Estimated by a model fitted to DFT

Migration of interstitial iron in ZrO2 in P42/nmc (tetragonal, charge +3) was studied in ML-estimated HSE06, where its migration energy equals 1.92 eV.
Within surrogate r2SCAN, the Ge interstitial with charge +2 in WSe2 in P63/mmc (bulk 2H) is found to have a long-range migration barrier of 1.28 eV.
In atom at an interstitial site in the +3 charge state in zinc-blende ZnSe was studied in estimated HSE06, where its rate-limiting migration barrier equals 1.2 eV.
Within surrogate r2SCAN, the +3 state of interstitial As in SiC (4H) is found to have a migration barrier of 2.62 eV.